Estimates for ideal, clean interfaces

At the ML-estimated r2SCAN+rVV10 level, cubic CdTe (100) covered by tetragonal MgH2 (100) shows a work of separation of 0.5 J/m².

At the ML-estimated r2SCAN+rVV10 level, rhombohedral RbIO3 (11-20) covered by monoclinic SrNb2O6 (010) shows a work of separation of 0.88 J/m².

According to ML-estimated r2SCAN+rVV10, rhombohedral NaYS2 (10-14) covered by cubic ZrIr3 (100) (remark: this method failed a lab check: work of separation) has a work of separation of 1.95 J/m².

According to ML-estimated r2SCAN+rVV10, tetragonal Ta2B (211) covered by cubic FeCo (110) has a work of separation of 5.21 J/m².

At the ML-estimated r2SCAN+rVV10 level, hexagonal TaB2 (0001) covered by face-centered cubic Th (111) shows a work of separation of 4.09 J/m².

According to ML-estimated r2SCAN+rVV10, CsCl-type VTc (111) covered by MgCu2-type HfMo2 (100) has a work of separation of 5.52 J/m².

At the ML-estimated r2SCAN+rVV10 level, monoclinic CuAl (10-1) covered by orthorhombic YGe3 (010) shows a work of separation of 2.55 J/m².

According to ML-estimated r2SCAN+rVV10, tetragonal Y2BiO2 (101) covered by hexagonal NbSe2 (0001) has a work of separation of 1.15 J/m².

At the ML-estimated r2SCAN+rVV10 level, R-3c LaAlO3(01-12) on P4/nmm WO3(001) shows a work of separation of 2.28 J/m².

According to ML-estimated r2SCAN+rVV10, cubic SnTe (111) covered by hexagonal YCu5 (0001) (remark: this method failed a lab check: work of separation) has a work of separation of 1.72 J/m².

At the ML-estimated r2SCAN+rVV10 level, In (101) bonded to BaO-terminated BaTiO3 (001) (cubic perovskite type) (remark: this method failed a lab check: a work of adhesion's change between two substrates) shows a work of separation of 0.49 J/m².

At the ML-estimated r2SCAN+rVV10 level, cubic BaNbO3 (100) covered by L12 Ni3Si (111) shows a work of separation of 2.18 J/m².

At the ML-estimated r2SCAN+rVV10 level, Pt (001) bonded to Zr-terminated ZrB2 (0001) (aluminium diboride type) (remark: this method has passed no lab check, and failed one on pairs that react) shows a work of separation of 6.65 J/m².

At the ML-estimated r2SCAN+rVV10 level, trigonal Sc2C (01-11) covered by cubic MgAg (110) shows a work of separation of 1.69 J/m².

At the ML-estimated r2SCAN+rVV10 level, I4/mmm TiAl3(001) on P4/mmm FePt(101) shows a work of separation of 4.12 J/m².

At the ML-estimated r2SCAN+rVV10 level, A15 Nb3Au (110) covered by hexagonal WC (11-20) shows a work of separation of 5 J/m².